crystal	symmetry	case	theory	remark	result
cubic Sc21Ti2Ga7C4	#225	-	ML-GGA-PBEsol	-	shear modulus 59 GPa
I-42m Cu2ZnGeSe4(101) on Fm-3m YN(100)	-	-	ML-r2SCAN+rVV10 with HSE06 band edges	-	valence offset (film less substrate) 0.0 eV
amorphous Zn43Fe27As21Al9 oxide	-	-	ML-r2SCAN+rVV10	a learned potential made the glass	density 4.9 g/cm³
BaCuGaP2	P3m1	(10-13) surface	ML-r²SCAN	-	work function 3.1 eV
cubic CuBr(100)/tetragonal BaMoO4(001) heterostructure	-	-	ML-r2SCAN+rVV10 with HSE06 band edges	-	valence offset (film less substrate) 3.3 eV
trigonal ScFe8Al3	#156	neutral Fe vacancy defect (Vac_Fe), Fe-rich limit	ML-r²SCAN	-	formation energy 1.2 eV
amorphous Mo84Al10Ta6 oxide	-	-	ML-r2SCAN+rVV10	a learned potential made the glass	Young's modulus 43 GPa
cubic PbS(100) deposited on cubic ZrRu(100)	-	-	ML-r2SCAN+rVV10	this method failed a lab check	work of separation 2.8 J/m²
rhombohedral Mg3InNS3	#160	-	ML-r2SCAN+rVV10	-	shear modulus 29 GPa
amorphous Si35Ta35La30 oxynitride with 28% N	-	-	an ML model of a learned potential	-	density 5.9 g/cm³
interface of SiGe (53.125% Ge) with Al0.5Ga0.5As0.6875P0.3125, coherently strained to (001)-oriented Si0.4375Ge0.5625	-	-	ML-HSE06 with spin–orbit coupling	this method failed a lab check	hole barrier from the first layer into the second 0.6 eV
ZrSi/ZnO(0001)	-	-	ML-r²SCAN	-	interface energy -2.3 J/m²
non-crystalline ZnO-MgO-GeO2 (molar ratio 75:15:10)	-	-	ML-r²SCAN	a learned potential made the glass	static dielectric constant 11
monoclinic Sr2AuIn2	#12	-	ML-r²SCAN	-	shear modulus 17 GPa
RuGa/β-Ga2O3(001)	-	-	ML-r2SCAN with HSE06 band edges	this method failed a lab check	electron barrier 0.8 eV
amorphous Al39Sc30Si31 oxide	-	-	ML-r²SCAN	a learned potential made the glass	formation energy -3.2 eV/atom